Crystal  Space group  System  Functional  Remark  (+/0) level relative to the valence band maximum [eV]
Nb3GaN6  P21/m, #11  N vacancy (V_N)  ML-r2SCAN with HSE06 band edges  further charges may be stable  1.63